# Predictions of a model fitted to DFT

Compound	Functional	Remark	Estimated optical gap E_opt from Tauc extrapolation [eV]
amorphous Si84B16 oxynitride with 30% N	ML-r2SCAN with HSE06's shift	a learned potential made the glass; this method failed a lab check	5.47
non-crystalline Y–Si–B–O (21.2 at.% Y, 13.8 at.% Si, 2.2 at.% B and 62.8 at.% O)	ML-r2SCAN with HSE06's shift	a learned potential made the glass; this method failed a lab check	6.11
non-crystalline B–Si–Y–O (19.2 at.% B, 11.3 at.% Si, 7.2 at.% Y and 62.3 at.% O)	ML-r2SCAN with HSE06's shift	a learned potential made the glass; this method failed a lab check	6.81
amorphous Si67Mg27Lu6 oxide	ML-r2SCAN with HSE06's shift	a learned potential made the glass; this method failed a lab check	6.32